Values estimated by a neural network for known or invented materials (not calculations)

We ran ML-DFT-r2SCAN on Ge2RhPt (Pmm2) and found that its plasma frequency is 4.70 eV. When a promethium-for-cadmium substitution (PmCd) in HfCd2PbO6 (P21/c) is calculated with ML-r2SCAN with HSE06 band edges (remark: further charges may be stable; 4f levels left out), the transition level above valence band (+1/0) is 2.67 eV. When the Fm-3m Ar(100)/I-4 Cu2ZnSnS4(001) interface is calculated with ML-r2SCAN+rVV10 with HSE06 band edges, the valence offset (film less substrate) is -5.64 eV. When amorphous Al51La37Ti12 oxynitride with 33% N is calculated with ML-DFT-r2SCAN (remark: a learned potential made the glass), the formation energy is -2.64 eV/atom.